These calculated values have been blurred a little, so none is exact

| crystal | symmetry | system | functional | remark | result |
|---|---|---|---|---|---|
| 4H-SiC | P63mc | vanadium on the Si site complexed with P on the C site | approximate HSE | - | association energy (EF at the VBM, energy released on pairing) 0.5 eV |
| AlAs | F-43m | Ge migration by the vacancy mechanism, zinc-blende, on Al's site, paired with a vacancy of Al, charge -2 | approximate r²SCAN | - | energy barrier for three-dimensional migration 1.91 eV |
| wurtzite GaN | P63mc | B on Ga's site next to Sc on Ga's site | approximate HSE | - | association energy (B_Ga[+] + Sc_Ga[0] → (B_Ga–Sc_Ga)[+], energy released on pairing) 0.51 eV |
| ordered Hf0.5Zr0.5O2 | Pc | La-F pair (La_Hf–F_O), chemically ordered alloy | approximate HSE | the host may rearrange around F_O–La_Hf(+2); the host may rearrange around La_Hf(+1) | association energy (F_O[+] + La_Hf[+] → (F_O–La_Hf)[2+], energy released on pairing) 0.2 eV |
| bixbyite Y2O3 | - | migration of the Mo interstitial, +2 charge state, unpaired electrons: 2 | approximate r²SCAN | If the spin changes on the way, to 4 unpaired electrons, the barrier in r2SCAN could be as low as 2.21 eV; If the spin changes on the way, to 4 unpaired electrons, the barrier in HSE06 could be as low as 2.28 eV | energy barrier for three-dimensional migration 2.73 eV |
| molybdenite (MoS2) | P63/mmc | vacancy-Nb pair (V_Mo–Nb_Mo) | approximate HSE | Nb_Mo–v_Mo(-3) may not be converged | association energy (Nb_Mo[−] + V_Mo[2−] → (Nb_Mo–V_Mo)[3−], energy released on pairing) -0.4 eV |
| w-AlN | - | Hf-Ca pair (Hf_Al–Ca_Al) | approximate HSE | - | E(+/0) - E_VBM 0.16 eV |
| sphalerite ZnTe | - | vacancy-P pair (V_Zn–P_Te) | approximate HSE | P_Te–v_Zn can rearrange into a lower defect | association energy (EF at the CBM, energy released on pairing) -1.16 eV |
| InGaZnO4 | P2/m | Zn on Ga's site next to a vacancy of Ga, an ordered alloy | approximate HSE | the host may rearrange around Zn_Ga–v_Ga(0); the host may rearrange around Zn_Ga–v_Ga(-1) | acceptor ionization energy (0/−) 1.77 eV |
| bixbyite In2O3 | Ia-3 | Zr on In's site next to interstitial O | approximate HSE | - | association energy (EF at the CBM, energy released on pairing) 1.47 eV |
| wurtzite ZnO | P63mc | vacancy-vacancy pair (V_O–V_O) | approximate HSE | v_O–v_O(+4) may not be converged | E(4+/2+) - E_VBM 1.08 eV |
| alpha-Ge | - | H-Sn pair (H_i–Sn_Ge) | approximate HSE | - | association energy (Sn_Ge[0] + H_i[−] → (Sn_Ge–H_i)[−], energy released on pairing) 0.21 eV |